# Output of a DFT surrogate (not calculations)

ML-r2SCAN with HSE06's shift run on amorphous P0.59Ca0.41O1.06N0.55 (remark: a learned potential made the glass; this method failed a lab check) finished: predicted Tauc band gap = 5.62 eV